Approximate values from a learned model for known or invented materials (not calculations):

With ML-r2SCAN+rVV10 with HSE06 band edges, we obtain for a tetragonal Ba4As2O(001)/cubic ZnGa2O4(100) stack a valence offset (film less substrate) of 3.74 eV. Calculations on cubic PrMg(100)/cubic Ba2MgWO6(100) with ML-r2SCAN+rVV10 with HSE06 band edges (remark: this method failed a lab check; 4f levels left out) yield an electron barrier of 0.26 eV. Calculations on the (310) surface of Nb4In5 (I4/mmm) with ML-r²SCAN yield a work function of 4.17 eV. Calculations on K4TlI5 (R-3m) with ML-r2SCAN+rVV10 yield a bulk modulus of 14.3 GPa. With an ML model of a dielectric-dependent hybrid with spin–orbit coupling, we obtain for the KNbO3/SrZr0.75Ti0.25O3 interface on LaInO3(001) (remark: this method failed a lab check) a hole barrier from the first layer into the second of 0.49 eV. With an ML model of the study of a defect (r2SCAN, against HSE06's band edges), we obtain for Bi on Ge's site in In4GeS4 (Pa-3) (remark: further charges may be stable) a defect's formation energy in mid-gap, under the growth that favours it of 0.40 eV. Calculations on Tl2AgYCl6 (P21/c, #14) with ML-r2SCAN+rVV10 yield a mean electron mass of 0.90 electron masses. With ML-r²SCAN, we obtain for Na5SnS4 (Pmmn) a mean electron mass of 1.54 electron masses. With ML-r2SCAN with HSE06 band edges, we obtain for Te_Si in CaZnSi2O6 (C2/c, #15) (in the growth limit that most favours this defect) (remark: further charges may be stable) a formation energy with Fermi level in mid gap of 2.93 eV. With ML-RPBE, we obtain for the (101) Mg6Pd5Sn surface (Immm, #71) an adsorption energy of OH by RPBE of -1.00 eV. With ML-HSEsol, we obtain for Ga5Al3P8 (P-4, #81) an electronic permittivity of 8.3. Calculations on glassy La2O3-HfO2-Ta2O5 (30.4 mol% La2O3 and 17.8 mol% Ta2O5, balance HfO2) with ML-r2SCAN+rVV10 (remark: a learned potential made the glass) yield a density of 7.75 g/cm³.